A fitted model's guesses (not first-principles results):

ML-r2SCAN+rVV10 with HSE06 band edges run on Pt(001) coating on scheelite-type BaWO4(101) finished: barrier height ΦBn = 3.26 eV
ML-hybrid DFT (HSE06) run on AgCeK2Br6 (#225) finished: estimated band gap = 4.18 eV
ML-DFT (r2SCAN) run on Mo2B on Si(001), with segregated As finished: interfacial energy = 1.25 J m-2
ML-DFT (r2SCAN) run on Ta5VC3 (P31m) (remark: without LO-TO splitting) finished: highest-frequency Γ mode without LO–TO splitting = 699 cm⁻¹